Estimated by a model fitted to DFT

[ML-predicted HSE06] aluminum nitride (AlN), Al-site Fe paired with N-site P: binding energy of the complex ((Fe_Al-P_N)⁴⁺ formed from Fe_Al⁺ + P_N³⁺, positive means attraction) = 0.95 eV
[ML-predicted HSE06] beta-gallia, Ga-site Be paired with Ga-site Na: binding energy of the complex ((Be_Ga-Na_Ga)⁻ formed from Be_Ga⁰ + Na_Ga⁻, positive means attraction) = 1.04 eV
[ML-estimated HSE06] θ-aluminium oxide, Al-site Ge paired with Al-site Sn: binding energy of the complex (Fermi energy at the conduction band edge, positive means attraction) = -0.01 eV
[ML-predicted HSE06] HZO (HfZrO₄) (Pc), Hf-site Ag paired with Hf-site Ga, ordered alloy: binding energy of the complex ((Ag_Hf-Ga_Hf)⁴⁻ formed from Ag_Hf³⁻ + Ga_Hf⁻, positive means attraction) = -0.14 eV
[estimated HSE06] HfO2 (Pca21), Lu on Hf's site next to interstitial O: binding energy of the complex ((Lu_Hf-Oᵢ)⁺ formed from Lu_Hf⁻ + Oᵢ²⁺, positive means attraction) = 0.72 eV
[estimated HSE06] bixbyite In2O3 (Ia-3), W on In's site next to Y on In's site: binding energy of the complex (neutral pair from neutral constituents, positive means attraction) = 0.1 eV
[ML-HSE06] carbon (C) (Fd-3m), interstitial Cl paired with interstitial Cr: binding energy of the complex (neutral pair from neutral constituents, positive means attraction) = 3.04 eV
[ML-estimated HSE06] 3C-silicon carbide, vacant Si site paired with interstitial Cr: binding energy of the complex (neutral pair from neutral constituents, positive means attraction) = 4.67 eV
[ML-HSE06] zincblende SiGe (F-43m), Si-site B paired with Ge-site Mg, ordered alloy: binding energy of the complex ((B_Si-Mg_Ge)⁰ formed from B_Si⁻ + Mg_Ge⁰ + h⁺, positive means attraction) = 0.55 eV
[ML-estimated HSE06] hafnon (hafnium orthosilicate), Hf-site Al paired with Si-site Be: binding energy of the complex (neutral pair from neutral constituents, positive means attraction) = 1.25 eV
[surrogate HSE06] silicon (Si), interstitial Co paired with interstitial Na: binding energy of the complex (Fermi energy at the valence band edge, positive means attraction) = -0.28 eV
[ML-HSE06] CuAu-type InGaAs₂, Ga-site Al paired with In-site Na, ordered alloy: binding energy of the complex ((Al_Ga-Na_In)⁰ formed from Al_Ga⁰ + Na_In⁰, positive means attraction) = 0.03 eV